Estimates from a network trained on simulations

- orthorhombic Ba2CdO2Br2 (C2221): ML-HSE06 predicted band gap 3.88 eV